The following values are all machine-learning estimates of the named functional's results, rather than calculations or measurements. Some random noise has been added.

Here the neutral binding energy (referenced to the two isolated neutral defects, positive if pairing is favoured) for the nearest-neighbour pair of a single Nb interstitial and a single H interstitial in Si (Fd-3m) is given by ML-HSE06 as 1.5 eV.
The table lists the ML-r2SCAN+rVV10 work of adhesion (energy per area to part the interface into relaxed surfaces, leaving the impurity where the energy is lower) for Fe(110) in contact with α-MoB-type MoB(112) across an interface containing an amount of Cl equivalent to 1/3 ML (remark: this method has passed no lab check, and failed one on pairs that react) as 0.9 J/m2.
Our ML-HSE06 estimate of the neutral complex binding energy for the nearest-neighbour pair of the Sc_Si substitutional defect and one Cl atom in an interstitial position in hafnon, HfSiO4 is about 2.7 eV.
This section concerns Re at a site normally held by Si and one Sc atom in place of a host Ge atom on neighbouring sites in SiGe, whose neutral binding energy (referenced to the two isolated neutral defects, positive if pairing is favoured) in ML-HSE06 is 2.1 eV.
Our ML-HSE06 estimate of the pair stabilization energy (energy saved by combining two neutral defects into a neutral complex) for substitutional Si on the P site immediately neighbouring substitutional Bi on the In site in zinc-blende InP is about 1.60 eV.
The ML-HSE06 data give the defect-pair binding energy (all species neutral, positive for attraction) for the nearest-neighbour configuration of one Co atom in place of a host Si atom and interstitial F in SiGe, ordered as zinc blende (the real alloy is random) as 1.18 eV.
For the bulk-to-interface segregation energy for interstitial Ag at the Si(001) face beneath a layer of amorphous Y2O3 (remark: an idealized interface; a learned potential made the glass), the ML-r2SCAN value is -1.7 eV.
Our ML-r2SCAN estimate of the segregation energy per dopant atom for an extra vanadium atom between lattice sites in the interfacial region of Hf2Ga3 (relaxed from COD 1522706)/Si(110) (remark: an idealized interface) is -2.9 eV.
Within the ML-r2SCAN approximation, the segregation energy per dopant atom for an interface between Al and Si(111) containing a single F interstitial (remark: an idealized interface) takes the value about -2.1 eV.
For the Ru interstitial placed at the Li (bcc)-on-SiGe(110) interface (remark: an idealized interface), ML-r2SCAN gives the best-site segregation energy as -1.2 eV.
The relaxed film-substrate work of separation for Pt(001) on scheelite-type SrMoO4(112) with 12.1 F atoms per square nanometre where the two meet (remark: this method failed a lab check: a work of adhesion's change between two substrates), according to ML-r2SCAN+rVV10, is 1.05 J/m2.
For a system consisting of Zn substituting for Si at the buried interface of YC2 (relaxed from COD 1532420)-covered Si(110) (remark: an idealized interface), the ML-r2SCAN segregation energy (energy change on moving the dopant from inside the semiconductor to its most stable interface site) is -2.3 eV.
For a system consisting of substitutional Mg at the plane of contact between Pd2Ge (Fe2P type) and Ge(111) (remark: an idealized interface), the ML-r2SCAN segregation energy (minimum dopant energy over interface sites minus its energy within the semiconductor) is -1.76 eV.
ML-HSE06 predicts the neutral-pair binding energy for vanadium at an interstitial site in the first coordination shell of interstitial Na in CeO2 (Fm-3m) to be 1.0 eV.
Evaluating the relaxed work of adhesion for the Pd(111)-on-CaO(110) (rock salt structure) interface carrying an amount of C equivalent to 0.20 ML (remark: this method failed a lab check: a work of adhesion's change between two substrates) with ML-r2SCAN+rVV10 gives 2.2 J/m².
Applied to Fe(110) on Zr-ended ZrB2(0001) (aluminium diboride structure) with an amount of O equivalent to 2/3 ML where the two meet (remark: this method has passed no lab check, and failed one on pairs that react), ML-r2SCAN+rVV10 gives the relaxed work of separation as 1.11 J/m2.
